Machine-learning estimates for possibly hypothetical materials

Ba2PtCo (No. 160) by ML-optB86b-vdW -> magnetization M 0.007 Bohr magnetons per atom